Neural-network predictions for real and hypothetical materials (not first-principles results)

orthorhombic Ge4 N3 Sn11 (Pbca) by ML-r²SCAN => vibrational free energy (50 K) 31.7 meV/atom
monoclinic Cl2 Cu1 H9 N3 O10 (C2) by ML-r2SCAN+rVV10 => vibrational free energy (50 K) 174.3 meV/atom
tetragonal Mg2 Rh1 Sr3 Zn3 (I-42m) by ML-r²SCAN => vibrational free energy (50 K) 21.1 meV/atom
rhombohedral Ag1 Ho1 S2 (R-3m) by ML-r²SCAN => vibrational free energy (50 K) 28.2 meV/atom
orthorhombic Mg2SiO4 (magnesium orthosilicate) (Pbam) by ML-r2SCAN+U => vibrational free energy (50 K) 86.8 meV/atom
HfGe2 (P6222) by ML-r²SCAN => vibrational free energy (50 K) 27.0 meV/atom
MgSe2N2 (R-3m) by ML-r²SCAN => vibrational free energy (50 K) 60.2 meV/atom
tetragonal Bi1 Cs3 Ho2 Te12 (P4/nbm) by ML-r2SCAN+rVV10 => vibrational free energy (50 K) 13.1 meV/atom
monoclinic Ni2 O5 Sn1 (P2/m) by ML-r2SCAN+U => vibrational free energy (50 K) 72.5 meV/atom
orthorhombic Ge1 Hg1 S2 (Pna21) by ML-r2SCAN+rVV10 => vibrational free energy (50 K) 30.7 meV/atom
monoclinic Ca1 F10 Ti2 (C2/c) by ML-r²SCAN => vibrational free energy (50 K) 55.3 meV/atom
monoclinic Al1 F2 Li5 O8 P2 (C2/m) by ML-r²SCAN => vibrational free energy (50 K) 89.1 meV/atom
cubic K1 Nd1 O6 Ti2 (Fm-3m) by ML-r2SCAN+U => vibrational free energy (50 K) 60.8 meV/atom
monoclinic P6 Te1 (C2/c) by ML-r²SCAN => vibrational free energy (50 K) 48.6 meV/atom
triclinic As1 Rh1 S4 (P-1) by ML-r2SCAN+rVV10 => vibrational free energy (50 K) 44.5 meV/atom
tetragonal Ag2 B1 Ga1 O4 (I-4) by ML-r²SCAN => vibrational free energy (50 K) 71.8 meV/atom
monoclinic Au7 Pt1 Rh8 Ti8 (P21) by ML-r²SCAN => vibrational free energy (50 K) 27.8 meV/atom
orthorhombic InS (indium monosulfide) (Pbcm) by ML-r²SCAN => vibrational free energy (50 K) 31.2 meV/atom
trigonal As3 C7 Pa2 Ta8 (P31m) by ML-r²SCAN => vibrational free energy (50 K) 55.9 meV/atom
tetragonal Ca3 Mg1 P8 Sn4 (I-42d) by ML-r²SCAN => vibrational free energy (50 K) 36.7 meV/atom
CuCoS2 (R-3m) by ML-r2SCAN+U => vibrational free energy (50 K) 48.6 meV/atom
monoclinic B1 Ge1 O5 Sc1 (P21/c) by ML-r2SCAN+rVV10 => vibrational free energy (50 K) 93.7 meV/atom
Ba2CaTe3 (P-3m1) by ML-r2SCAN+rVV10 => vibrational free energy (50 K) 16.1 meV/atom
CsLiNpS3 (Cmcm) by ML-r2SCAN+rVV10 => vibrational free energy (50 K) 34.6 meV/atom
rhombohedral As1 Be1 N4 P1 (R-3) by ML-r²SCAN => vibrational free energy (50 K) 107.2 meV/atom
monoclinic Ge7 O16 Ti1 (P2/m) by ML-r²SCAN => vibrational free energy (50 K) 82.2 meV/atom
TiSF2 (C2221) by ML-r2SCAN+rVV10 => vibrational free energy (50 K) 51.3 meV/atom
tetragonal La14 O16 V1 Zn1 (P4/mmm) by ML-r2SCAN+U => vibrational free energy (50 K) 41.0 meV/atom
triclinic F2 Mo1 O6 Ti1 (P1) by ML-r2SCAN+U => vibrational free energy (50 K) 72.2 meV/atom
cubic Ga2 Ir2 O7 (Fd-3m) by ML-r²SCAN => vibrational free energy (50 K) 67.1 meV/atom
tetragonal B1 Cu2 In1 S4 (I-4) by ML-r²SCAN => vibrational free energy (50 K) 47.5 meV/atom
orthorhombic Nb2 O9 Ti2 (Pmmn) by ML-r2SCAN+U => vibrational free energy (50 K) 71.3 meV/atom